Surrogate-model predictions

compound	space group	case	functional	migration enthalpy [eV]
HfO2	Pca21	+1 state of P_O with a neighbouring V_O, polar orthorhombic	ML-r2SCAN	1.68